Estimates from a network trained on simulations.

[ML-r2SCAN with HSE06 band edges] AgGaGe2O6 [R3m], Si on Ga's site (remark: further charges may be stable): (+1/0) thermodynamic transition level above the valence band edge = 2.80 eV
[ML-r2SCAN+D3] Ge0.46Te0.33Sb0.21 glass (remark: a learned potential made the glass): estimated electronic gap not counting tail states = 0.98 eV
[ML-r²SCAN] interface between crystalline Co3Zr and a-HfO2 (remark: a learned potential made the glass; this method failed a lab check): Φ_m,eff = 3.90 eV
[ML-r2SCAN+rVV10] cubic InSb(110)/orthorhombic SrZrO3(001) junction (remark: this method failed a lab check): work of separation = 0.72 J m⁻²